Learned estimates of DFT results (not simulated directly):

formula, theory, remark, conduction-band offset (second layer minus the first layer) [eV]
"β-Al0.5In0.25Ga1.25O3–β-(AlxGa1−x)2O3 (x = 0.25) heterointerface, (−201) orientation, at the in-plane lattice constant of β-Al1.25In0.25Ga0.5O3", an ML model of a dielectric-dependent hybrid+SOC, this method failed a lab check, 0.09
CaHfO3/Ba0.5Pb0.5SnO3 on KTaO3(001), an ML model of a dielectric-dependent hybrid+SOC, this method failed a lab check, -3.00